Estimated by a model fitted to DFT

Crystal	Symmetry	Case	Method	Remark	Result
wurtzite BeO	P63mc, hexagonal	vacancy on the O sublattice complexed with an I-on-O substitution	ML-estimated hybrid DFT (HSE06)	shallow levels aren't counted	(+1/-1) level relative to the valence band maximum 7.15 eV
alpha-quartz SiO2	P3221	Ge on Si's site next to interstitial Cu	surrogate hybrid DFT (HSE06)	shallow levels aren't counted	(+2/+1) level relative to the valence band maximum 1.32 eV
baddeleyite (ZrO2)	-	Zn-on-Zr substitution complexed with a Te-on-O substitution	ML-hybrid DFT (HSE06)	-	association energy for (Te_O-Zn_Zr)^{-2} formed from Te_O^{0} + Zn_Zr^{-2} (isolated defects minus complex) 1.37 eV
rhombohedral perovskite LaAlO3	-	Na at an interstitial site complexed with Mn at an interstitial site	ML-estimated hybrid DFT (HSE06)	shallow levels aren't counted	donor ionization energy (+1/0) 0.63 eV
wurtzite GaN	-	P-on-Ga substitution complexed with an As-on-N substitution	ML-predicted hybrid DFT (HSE06)	-	association energy for (As_N-P_Ga)^{+2} formed from As_N^{0} + P_Ga^{+2} (isolated defects minus complex) 0.47 eV
4H-SiC	P63mc, hexagonal	Ca-on-Si substitution complexed with an Au-on-Si substitution	estimated hybrid DFT (HSE06)	-	association energy for (Au_Si-Ca_Si)^{0} formed from Au_Si^{0} + Ca_Si^{0} (isolated defects minus complex) 0.71 eV
bixbyite In2O3	Ia-3, cubic	N at an interstitial site complexed with an Al-on-In substitution	surrogate hybrid DFT (HSE06)	shallow levels aren't counted	(0/-1) level's depth below the conduction band minimum 0.16 eV
polar orthorhombic HfO2	Pca21, orthorhombic	Re-on-Hf substitution complexed with a F-on-O substitution	ML-estimated hybrid DFT (HSE06)	-	association energy for (F_O-Re_Hf)^{+4} formed from F_O^{+1} + Re_Hf^{+3} (isolated defects minus complex) -0.6 eV